Neural-network predictions (not calculations).

According to ML-DD-r2SCANH, AgPrCdS3 (Cmcm) (remark: 4f levels left out) has an excess of the least direct gap over the band gap by DD-r2SCANH of 0.041 eV.
At the ML-DFT-r2SCAN level, BaNbGa4Pt6 (P4/mmm) shows a reflectance (450 nm) of 48.8 %.
According to ML-r2SCAN+rVV10, lanthanum disulfide (LaS2) (P42/nmc) has a volume of 23.5 Å³/atom.
At the ML-DFT-HSE06 level, CaSc4P2S10O4 (R3m) shows an estimated least direct gap of 2.61 eV.
At the ML-r2SCAN+rVV10 level, Na5AuSe12 (P21) shows an estimated band gap with spin-orbit coupling of 1.02 eV.
According to ML-r2SCAN shifted to the HSE06 gap, scandium hydroxide (Sc(OH)3) (P63/m) has a refractive index at long wavelengths of 1.74.
According to ML-DFT-r2SCAN, LaRhZn2 (I4/mmm) has a universal anisotropy index of 3.1.
At the ML-DFT-r2SCAN level, Ra2AcTaO6 (P21/c) shows a vibrational free energy (50 K) of 45.9 meV/atom.
According to ML-DFT-r2SCAN, Ce4Ga9Si3Ir4 (P4mm) has an interband ε2 (1 eV) of 37.4.
According to ML-DFT-r2SCAN, rubidium antimonide (Rb3Sb) (P63/mmc) has a birefringence of 0.179.
According to ML-DFT-r2SCAN, In5Ge2Sb (I4/mcm) (remark: probably metallic, and in good metals electrons carry most of the heat) has a minimum lattice thermal conductivity of 0.343 W/(m K).
According to ML-DFT-r2SCAN, Hf3VIr2 (P-3m1) has an estimated band gap with spin-orbit coupling of 0.00 eV.
At the ML-DFT-r2SCAN level, LaRh4Si3 (C2/m) shows an absorption of a small sphere in water (700 to 1350 nm) of 4.82 μm²/μm³.
At the ML-DFT-r2SCAN level, BaPdSi2 (Cmcm) shows a reflectance (550 nm) of 41.1 %.
According to ML-DFT-r2SCAN, In4NS (C2/m) has an interband ε2 (0.5 eV) of 16.7.
According to ML-r2SCAN+rVV10, Fd-3m Ge(111) on I-42d AgAlTe2(103), fit 4 has an interface dipole of -0.02 eV.